Estimates for ideal, clean interfaces

1. monoclinic HfS3(001)/tetragonal WO3(001) interface: surrogate r2SCAN+rVV10 interfacial work of separation 0.2 J m-2
2. Fm-3m Co2FeAl(110) on Fm-3m NaF(100): surrogate r2SCAN+rVV10 (remark: this method failed a lab check: work of separation) interfacial work of separation 0.39 J m-2
3. tetragonal Zr3Si(110)/cubic Co2MnSi(110) interface: surrogate r2SCAN+rVV10 interfacial work of separation 3.76 J m-2
4. cubic NiAl(111)/tetragonal Ni2B(110) interface: surrogate r2SCAN+rVV10 interfacial work of separation 5.32 J m-2